{"formula": "hexagonal Ho(0001)/rhombohedral Bi(01-12)", "xc": "ML-r2SCAN+rVV10", "remark": "this method failed a lab check", "work of interfacial separation [J/m2]": 2.02}
{"formula": "Bi2O2(SeO4)", "sg": "C2/c", "xc": "ML-r2SCAN", "average lattice thermal conductivity κL at room temperature without isotope scattering (Boltzmann transport equation, r2SCAN) [W/(m K)]": 1.49}